| formula | space group | system | functional | remark | result |
|---|---|---|---|---|---|
| cubic Ca1 Mg1 O2 | Fd-3m, No. 227 | neutral calcium vacancy (V_Ca), Ca-rich | ML-r²SCAN | - | ΔE_f 9.11 eV |
| orthorhombic SrRuO3(010)/rhombohedral BaTiO3(11-20) interface | - | - | ML-r²SCAN+rVV10 with HSE06 band edges | this method failed a lab check | φ_Bn 0.88 eV |
| Cu on β-Ga2O3(001) | - | - | ML-r²SCAN with HSE06 band edges | this method failed a lab check | φ_Bn 1.26 eV |
| orthorhombic Cr1 Ga1 S3 | Pnma, No. 62 | (100) face | ML-r²SCAN | - | surface energy γ 0.31 J/m^2 |